Surrogate-model predictions

{"compound": "tetragonal Sr3Ti2O7(001)/orthorhombic BaCl2(001) stack", "method": "ML-r2SCAN+rVV10", "work of separation [J/m²]": 0.59}
{"compound": "Cd(0001) in contact with scheelite-structured SrMoO4(001)", "method": "ML-r2SCAN+rVV10", "remark": "this method failed a lab check: a work of adhesion's change between two substrates", "work of separation [J/m²]": 0.38}
{"compound": "cubic Pb(100)/rhombohedral RbLuO2(0001) stack", "method": "ML-r2SCAN+rVV10", "remark": "this method failed a lab check: work of separation", "work of separation [J/m²]": 0.37}
{"compound": "orthorhombic Ag3Sn(100)/cubic Th(111) stack", "method": "ML-r2SCAN+rVV10", "work of separation [J/m²]": 2.32}